Estimated by a model fitted to DFT

[estimated r2SCAN+rVV10] P6222 NbGe2(10-10) on F-43m BeTe(110) (remark: this method failed a lab check: work of separation): work of separation W_sep = 1.18 J/m²
[estimated r2SCAN+rVV10] Nb2B3(010) on AgAlS2(110) (remark: this method failed a lab check: work of separation): work of separation W_sep = 2.18 J/m²
[estimated r2SCAN+rVV10] ThNiSn(110) on ScTaO4(010): work of separation W_sep = 0.98 J/m²
[estimated r2SCAN+rVV10] P63/mcm Zr5Ge3(0001) on P6422 TaSi2(0001): work of separation W_sep = 3.59 J/m²
[estimated r2SCAN+rVV10] NdCd(110) on Th3Sb4(110) (remark: this method failed a lab check: work of separation): work of separation W_sep = 1.6 J/m²
[estimated r2SCAN+rVV10] Bi(0001) on top of TiAl-ended Ti3AlC(001) (remark: this method has passed no lab check, and failed one on pairs that react): work of separation W_sep = 1.19 J/m²
[estimated r2SCAN+rVV10] WC(11-20) on NiAl(110): work of separation W_sep = 3.67 J/m²
[estimated r2SCAN+rVV10] Fm-3m PtIn2(110) on P63/mcm Ti5Si3(10-10): work of separation W_sep = 3 J/m²
[estimated r2SCAN+rVV10] Ti5Si3(0001) on Rb2PbCl6(111) (remark: this method failed a lab check: work of separation): work of separation W_sep = 2.86 J/m²
[estimated r2SCAN+rVV10] Cmcm NiB(110) on P-3m1 MgI2(01-11) (remark: this method failed a lab check: work of separation): work of separation W_sep = 0.93 J/m²
[estimated r2SCAN+rVV10] PtGe2(101) on ScRh3(100): work of separation W_sep = 3.81 J/m²
[estimated r2SCAN+rVV10] Ti3Al(20-21) on PtSi(100): work of separation W_sep = 3.93 J/m²
[estimated r2SCAN+rVV10] HfSe3(001) on Cu2ZnSnS4(100): work of separation W_sep = 0.18 J/m²
[estimated r2SCAN+rVV10] Re(10-10) on NbAu2(10-11): work of separation W_sep = 4.19 J/m²
[estimated r2SCAN+rVV10] LaSF(101) on Ga2Te5(101): work of separation W_sep = 0.54 J/m²
[estimated r2SCAN+rVV10] NbRu(110) on LuS(100): work of separation W_sep = 2.44 J/m²